Learned estimates of DFT results for possibly hypothetical materials:

We ran ML-r2SCAN+U and HSE06 on Ag2TlFeF6 (Fm-3m) and found that its reflectance below the gap is 0.070.
When Sr$_2$Ca$_3$TcF$_{14}$ (strontium calcium technetium fluoride) (Pa$\bar{3}$, #205) is calculated with ML-HSE06, the reflectance below the gap is 0.0408.
We ran ML-HSE06 on Mg$_2$SeO$_3$F$_2$ (Pnma, #62) and found that its reflectance below the gap is 0.0561.
We ran ML-HSE06 on MnF$_4$ (manganese tetrafluoride) (I4$_1$/a, #88) and found that its reflectance below the gap is 0.0596.